# Predictions of a model fitted to DFT

ML-r2SCAN gives Ag1 B2 Hf1 O6 (C2/c) a polaron effective mass m_p* (holes) of 6.1 m_0.

ML-r2SCAN predicts that As3 Cs11 O13 (P1) has a theoretical density of 4.73 g/cm³.

ML-r2SCAN+rVV10 predicts that Ag3 Ba3 Pt1 Ti1 (P-3m1) has a ΔE_f with SOC of -0.28 eV atom⁻¹.

ML-r2SCAN predicts that Mg1 Pd1 (P-3m1) has an elastic stiffness C44 of 26.6 GPa.

ML-r2SCAN gives Ba2CaSi6O6N6 (R-3) a zero-point vibrational energy (ZPVE) of 93 meV per atom.

ML-r2SCAN predicts that Ge4AlBi (Immm) has an ε″ (interband, 1.5 eV) of 19.9.

ML-r2SCAN+U shifted to the HSE06 gap predicts that Al1 Bi1 F8 Na2 (Pnma) has a static refractive index n(0) of 1.506.

ML-r2SCAN+rVV10 and r2SCAN predicts that As1 Sr1 (P42/mcm) has a highest infrared-active longitudinal optical mode frequency of 203 cm⁻¹.

ML-r2SCAN predicts that Bi1 Ca1 N1 Sr2 (P4/mmm) (for T = 300 K) has an upper cut-off frequency enclosing 50% of the integrated spectral thermal conductivity κ(ω) of 71.1 cm⁻¹.

ML-r2SCAN with HSE06's shift predicts that amorphous titanium phosphorus oxide (P/(Ti+P) = 0.44) (remark: a learned potential made the glass; this method failed a lab check) has a refractive index at 633 nm of 1.963.

ML-r2SCAN predicts that Ba1 Ca5 O6 (C2/m) has a predicted rate of change of the minimum vertical gap with the natural logarithm of volume of 1.05 eV.

ML-r2SCAN+rVV10 with HSE06 band edges predicts that La2GeI2(0001) (R-3m) with a KI(100) (Fm-3m) overlayer has a conduction band offset (KI relative to La2GeI2) of 3.15 eV.